Machine-learning estimates, not calculations

With ML-estimated r2SCAN+rVV10, we obtain for beryllium carbide (111) with an Y2BiO2(001) overlayer (remark: this method failed a lab check: work of separation) a work of separation of 1.1 J/m². With ML-estimated r2SCAN+rVV10, we obtain for CsHgF3(110) with a silver(110) overlayer (remark: this method failed a lab check: work of separation) a work of separation of 1.06 J/m². Calculations on YPd3(100) with a zirconium monotelluride (10-10) overlayer with ML-estimated r2SCAN+rVV10 yield a work of separation of 1.76 J/m². Calculations on dinickel silicide (001) with a Ti2GaC(0001) overlayer with ML-estimated r2SCAN+rVV10 yield a work of separation of 4.61 J/m². Calculations on hafnium dodecaboride (110) with an aluminum(110) overlayer with ML-estimated r2SCAN+rVV10 yield a work of separation of 2.91 J/m². Calculations on Cmmm Nb5B6(010) on Fm-3m CaF2(110) with ML-estimated r2SCAN+rVV10 (remark: this method failed a lab check: work of separation) yield a work of separation of 0.96 J/m². Calculations on sodium bromide (100) with a technetium(0001) overlayer with ML-estimated r2SCAN+rVV10 (remark: this method failed a lab check: work of separation) yield a work of separation of 0.61 J/m². With ML-estimated r2SCAN+rVV10, we obtain for manganese arsenide (10-11) with a Hf3Al3C5(0001) overlayer a work of separation of 2.45 J/m². Calculations on Fm-3m Au(110) on R-3m Ca2PI(10-14) with ML-estimated r2SCAN+rVV10 (remark: this method failed a lab check: work of separation) yield a work of separation of 1.47 J/m². With ML-estimated r2SCAN+rVV10, we obtain for diiron boride (001) with a Ti2Se(100) overlayer a work of separation of 4.12 J/m². With ML-estimated r2SCAN+rVV10, we obtain for tantalum carbide (100) with a LaGa2(10-12) overlayer a work of separation of 1.78 J/m². Calculations on yttrium tantalate (001) with a PdCu3(110) overlayer with ML-estimated r2SCAN+rVV10 (remark: this method failed a lab check: work of separation) yield a work of separation of 1.16 J/m². With ML-estimated r2SCAN+rVV10, we obtain for rhenium(10-11) with a vanadium(110) overlayer a work of separation of 6.32 J/m². Calculations on Pm-3m SmRh(110) on Pnma Ni2Si(101) with ML-estimated r2SCAN+rVV10 yield a work of separation of 3.21 J/m². Calculations on calcium chromate (100) with a bismuth triiodide (0001) overlayer with ML-estimated r2SCAN+rVV10 yield a work of separation of 0.25 J/m². Calculations on dititanium oxide (01-11) with a Ni3Sn4(001) overlayer with ML-estimated r2SCAN+rVV10 yield a work of separation of 2.69 J/m². Calculations on gallium(III) selenide (010) with a cadmium(0001) overlayer with ML-estimated r2SCAN+rVV10 (remark: this method failed a lab check: work of separation) yield a work of separation of 0.58 J/m². With ML-estimated r2SCAN+rVV10, we obtain for diiridium phosphide (110) with a tantalum nitride (10-10) (P-62m) overlayer a work of separation of 4.11 J/m². Calculations on thulium nitride (100) with a gadolinium tantalate (001) overlayer with ML-estimated r2SCAN+rVV10 yield a work of separation of 1.17 J/m². Calculations on P-3m1 SrMg2N2(0001) on Fm-3m Cs2ZrCl6(111) with ML-estimated r2SCAN+rVV10 yield a work of separation of 0.34 J/m². Calculations on manganese(II) fluoride (100) with a ScNi2(110) overlayer with ML-estimated r2SCAN+rVV10 (remark: this method failed a lab check: work of separation) yield a work of separation of 2.24 J/m². Calculations on P63/mmc AlTi4N3(0001) on F-43m CdTe(110) with ML-estimated r2SCAN+rVV10 (remark: this method failed a lab check: work of separation) yield a work of separation of 2.15 J/m². Calculations on Fm-3m NiSi2(111) on R-3m ScAlCO(01-12) with ML-estimated r2SCAN+rVV10 (remark: this method failed a lab check: work of separation) yield a work of separation of 1.18 J/m². Calculations on lead(001) bonded to ditungsten carbide (111) with ML-estimated r2SCAN+rVV10 (remark: this method has passed no lab check, and failed one on pairs that react) yield a work of separation of 2.02 J/m².